Output of a DFT surrogate for materials that may not exist (not first-principles results):

Q: What does ML-r²SCAN with HSE06 band edges give for O-terminated diamond(100) with an Yb overlayer (remark: this method failed a lab check)?
A: The electron barrier is 4.23 eV.

Q: What does ML-r²SCAN with HSE06 band edges give for ZnO(0001) with a TaMoN overlayer (remark: this method failed a lab check)?
A: The electron barrier is -0.62 eV.

Task: estimate the ML-r²SCAN with HSE06 band edges result for 3C-SiC(100) with an ErZn12 overlayer (remark: this method failed a lab check; 4f levels left out).
Answer: electron barrier 0.48 eV

Task: estimate the ML-r²SCAN with HSE06 band edges result for 3C-SiC(110) with a TiAl overlayer (remark: this method failed a lab check).
Answer: electron barrier 0.38 eV

Q: What does ML-r²SCAN with HSE06 band edges give for ZnS(001) with a Ti3Rh5 overlayer (remark: this method failed a lab check)?
A: The electron barrier is 1.08 eV.

Task: estimate the ML-r²SCAN with HSE06 band edges result for β-Ga2O3(100) with a MnSi overlayer (remark: this method failed a lab check).
Answer: electron barrier 0.24 eV

Task: estimate the ML-r²SCAN with HSE06 band edges result for Nb3Sb on 3C-SiC(001) (remark: this method failed a lab check).
Answer: electron barrier 0.40 eV

Task: estimate the ML-r²SCAN with HSE06 band edges result for 4H-SiC(0001) with an OsO2 overlayer (remark: this method failed a lab check).
Answer: electron barrier 1.75 eV

Task: estimate the ML-r²SCAN with HSE06 band edges result for ZnTe(001) with a Hf3Rh5 overlayer (remark: this method failed a lab check).
Answer: electron barrier 1.23 eV

Task: estimate the ML-r²SCAN with HSE06 band edges result for O-terminated diamond(111) with a WRh3 overlayer (remark: this method failed a lab check).
Answer: electron barrier 3.69 eV

Q: What does ML-r²SCAN with HSE06 band edges give for Sc3CoC4 on β-Ga2O3(001) (remark: this method failed a lab check)?
A: The electron barrier is -0.12 eV.

Q: What does ML-r²SCAN with HSE06 band edges give for Si(100) with a ZrC overlayer (remark: this method failed a lab check)?
A: The electron barrier is 0.34 eV.

Task: estimate the ML-r²SCAN with HSE06 band edges result for diamond(110) with a PtSn overlayer (remark: this method failed a lab check).
Answer: electron barrier 4.14 eV

Q: What does ML-r²SCAN with HSE06 band edges give for Si(110) with a Lu5Si3 overlayer (remark: this method failed a lab check)?
A: The electron barrier is 0.34 eV.

Q: What does ML-r²SCAN with HSE06 band edges give for GaAs(100) with a CaBi2 overlayer (remark: this method failed a lab check)?
A: The electron barrier is 0.45 eV.

Q: What does ML-r²SCAN with HSE06 band edges give for AlP(001) with an Y5Sn3 overlayer (remark: this method failed a lab check)?
A: The electron barrier is 0.30 eV.